These calculated values have been blurred a little, so none is exact

zinc(II) sulfide (ZnS) (F-43m, #216), In–vacancy pair moving on the Zn sublattice, zinc-blende, singly negative by approximate r2SCAN → ΔEm for 3D migration 1.56 eV
gold (Au) (Fm-3m, #225), O hopping between interstitial positions, fcc by approximate r2SCAN → ΔEm for 3D migration 0.33 eV
trisilicon tetranitride (Si3N4) (P6_3/m, #176), Br hopping between interstitial positions, β-phase, singly positive by approximate r2SCAN → migration energy (Em) parallel to [0 0 1] 0.13 eV
ordered Si0.5Ge0.5 (F-43m, #216), Na hopping between interstitial positions, ordered zinc-blende, singly positive by approximate r2SCAN → ΔEm for 3D migration 0.99 eV
indium sesquioxide (In2O3) (Ia-3, #206), Ca–vacancy pair moving on the In sublattice, bixbyite, net charge -4 by approximate r2SCAN (remark: The guest and the vacancy have formal charges of one sign, so they may repel, and be kept together only by the definition) → ΔEm for 3D migration 1.7 eV
TaN (P-6m2), W migration by the vacancy mechanism, WC-type, on Ta's site, paired with a vacancy of Ta by approximate r2SCAN → migration energy (Em) parallel to [0 0 1] 4.49 eV
titanium(IV) oxide (TiO2) (P4_2/mnm, #136), B hopping between interstitial positions, rutile, triply positive by approximate r2SCAN → migration energy (Em) parallel to [0 0 1] 0.69 eV
zirconium oxide (ZrO2) (P2_1/c, #14), Ga hopping between interstitial positions, monoclinic, singly positive by approximate HSE06 → migration energy (Em) parallel to [1 0 1] 2.87 eV
InP (F-43m), N migration by the interstitial mechanism, zinc-blende, charge 0, unpaired electrons: 1 by approximate r2SCAN (remark: In r2SCAN, at the highest saddle, a mostly filled level lies 0.20 eV above the host's conduction edge, so with that method's gap the defect may not hold this charge there) → ΔEm for 3D migration 1.37 eV
scandium(III) oxide (Sc2O3) (Ia-3, #206), Sb hopping between interstitial positions, bixbyite, net charge +5 by approximate HSE06 (remark: r2SCAN's barrier changed by +0.54 eV from the smaller supercell to the larger, so it may not be converged in the cell's size) → ΔEm for 3D migration 3.11 eV
carborundum (SiC) (F-43m, #216), Zr hopping between interstitial positions, 3C, doubly positive by approximate r2SCAN (remark: If the spin changes on the way, to 2 unpaired electrons, the barrier in r2SCAN could be as low as 1.84 eV) → ΔEm for 3D migration 1.9 eV
hafnium dioxide (HfO2) (P2_1/c, #14), Mn hopping between interstitial positions, monoclinic, doubly positive, unpaired electrons: 3 by approximate r2SCAN (remark: If the spin changes on the way, to 5 unpaired electrons, the barrier in r2SCAN could be as low as 2.97 eV; If the spin changes on the way, to 5 unpaired electrons, the barrier in HSE06 could be as low as 2.69 eV) → migration energy (Em) parallel to [1 0 1] 2.84 eV
WS2 (P63/mmc), Li migration by the interstitial mechanism, bulk 2H, charge +1 by approximate r2SCAN → migration energy barrier Em parallel to the (0 0 1) plane 0.42 eV
metallic silver (Ag) (Fm-3m, #225), Mo–vacancy pair moving on the Ag sublattice, fcc by approximate r2SCAN → ΔEm for 3D migration 1 eV
titanium(IV) carbide (TiC) (Fm-3m, #225), Zn–vacancy pair moving on the Ti sublattice, rock-salt by approximate r2SCAN (remark: The search reached its limit of time before it had tried every likely hop, so a lower path is likelier than usual; The C atoms round a vacancy of Ti can bond to each other in many ways, of which a search meets only some) → ΔEm for 3D migration 5.9 eV
Al2O3 (C2/m), N migration by the interstitial mechanism, θ-phase, charge -1 by approximate r2SCAN → migration energy (Em) parallel to [0 1 0] 0.71 eV